Surrogate-model predictions for known or invented materials (not first-principles results):

## melt-quenched amorphous Hf₀.₇₉Ti₀.₁₂Ta₀.₀₉O₂.₀₄₅
ML-r²SCAN+rVV10 results
remark: a learned potential made the glass
formation energy: -3.62 eV/atom

## Ga₁₀Si₂O₁₉ [Cmc2₁, orthorhombic]
ML-HSE06 results
estimated band gap: 4.25 eV

## melt-quenched amorphous Al₀.₄₃Mg₀.₂₇La₀.₂₃Si₀.₀₇O₁.₄
ML-r2SCAN results
remark: a learned potential made the glass
estimated gap with tail states: 4.02 eV

## MoN/β-Ga₂O₃(001) interface
ML-r²SCAN with HSE06 band edges results
remark: this method failed a lab check
electron barrier: 0.36 eV

## Ca₂Ta₃InNi₄Sb₃Mo₆ [I4/mmm, tetragonal]
ML-r2SCAN results
plasma frequency: 2.58 eV

## amorphous Te49Nb40Ta11 oxide
ML-r²SCAN with HSE06's shift results
remark: a learned potential made the glass; this method failed a lab check
estimated Tauc gap: 3.72 eV

## PtYGe [F4̄3m, cubic], Ge and Y on each other's sites, charge: 0
ML-r2SCAN results
energy to exchange two nearby atoms: 2.71 eV

## Cd₄OSe₃ [Pmm2, orthorhombic]
ML-r²SCAN+rVV10 results
remark: without LO-TO splitting
highest zone-center phonon: 395 cm⁻¹

## melt-quenched amorphous Ge₉Sb₅Se₇₄Si₁₂
an ML model of a learned potential results
density: 3.80 g/cm³

## Gd₄Te₃Se₄ [C2/m, monoclinic]
ML-r²SCAN and r²SCAN+rVV10 results
static dielectric constant: 17.5

## Mn3Sc3V2O16 [P1]
ML-r²SCAN+U results
hole mass: 9.4 m_e

## HgTe [F4̄3m, cubic], Te diffusing interstitially, path: the easiest
ML-r²SCAN+rVV10 on a learned potential's paths results
migration barrier: 0.07 eV

## SnBiCsS₃ [P2₁/m, monoclinic], Sr substituting for Cs
ML-HSE06 results
remark: further charges may be stable
transition level above valence band (+1/0): 1.72 eV

## Nb₂YO₅N [Pmma, orthorhombic]
ML-r2SCAN results
estimated band gap: 2.03 eV

## Sc₀.₇B₀.₃O₁.₀₉N₀.₂₇–GaN interface
ML-r²SCAN with hybrid band edges results
remark: a learned potential made the glass; this method failed a lab check
electron barrier: 2.00 eV

## C15 Cr₂Ta, Ta and Cr on each other's sites, charge: 0
ML-r2SCAN results
energy to exchange two nearby atoms: 1.99 eV

## SnZnCu₂Te₂Se₂ [C2, monoclinic]
ML-HSE06 + spin-orbit coupling results
hole mass: 0.45 m_e

## Cr₃Ba₄O₁₀ [I4/mmm, tetragonal]
ML-r²SCAN+U results
hole mass: 3.6 m_e

## TiWPt2 [P4/mmm], neutral W vacancy, W-rich
ML-r2SCAN results
formation energy: 1.50 eV

## HgSr₁₆C₇O₃₂ [P2/m, monoclinic]
ML-r2SCAN results
estimated band gap: 1.91 eV

## ScBiK₂Te₄ [P2/m, monoclinic], (001) surface plane, from the bulk band edges
ML-r²SCAN+rVV10 results
ionization energy: 2.41 eV

## amorphous Ge19S70Se11
an ML model of a learned potential results
density: 2.48 g/cm³

## AuCa₂Sb [Fm3̄m, cubic], Te substituting for Sb, in the growth that favours it most
ML-r²SCAN+rVV10 with HSE06 band edges results
remark: further charges may be stable
formation energy with Fermi level in mid gap: 1.13 eV

## Cu₂Pd [I4/mmm, tetragonal], (101) surface plane
ML-r2SCAN results
adsorption energy of O by r2SCAN: 0.92 eV

## SnTiPH₃O₃ homobilayer
ML-r²SCAN+rVV10 results
remark: this method failed a lab check
work of separation: 0.326 J/m²

## Ba₂OS [Pnma, orthorhombic], W substituting for S
ML-r²SCAN+rVV10 with HSE06 band edges results
remark: further charges may be stable
transition level above valence band (+1/0): 2.41 eV

## film of LaBr₃(101̄0) on ZrSiO₄(100)
ML-r²SCAN+rVV10 with HSE06 band edges results
valence offset (film less substrate): 1.51 eV

## a-Ba₃₂Ca₃₁Ti₃₇
ML-r2SCAN results
remark: a learned potential made the glass; the modulus is about 15% above a fully relaxed glass's
Young's modulus: 19.4 GPa

## CsCl(110) on top of tetragonal BaTiO₃(210)
ML-r²SCAN+rVV10 results
remark: this method failed a lab check
work of separation: 0.77 J/m²

## PtZrLa₁₂O₂₄ [P1̄, triclinic], (1̄21) surface plane, from the bulk band edges
ML-HSE06 results
ionization energy: 5.69 eV

## W₃Cr₃Al₄TiHf [Cm, monoclinic]
ML-r2SCAN results
estimated band gap: 0.00 eV

## Sr₂BaO₃ [P3̄m1, trigonal], Li substituting for Sr, in the growth that favours it most
ML-r²SCAN with HSE06 band edges results
remark: further charges may be stable
formation energy with Fermi level in mid gap: 0.67 eV